Surrogate-model predictions

| Compound | Theory | Interfacial work of separation [J/m²] |
|---|---|---|
| I4/mcm Mo5Ge3(110) on Pnma Co2Si(100) | ML-estimated r2SCAN+rVV10 | 4.8 |